F2SrIBrCl2 (space group I4mm) by ML-r2SCAN+rVV10 -> electron mass (along c) 0.88 m_e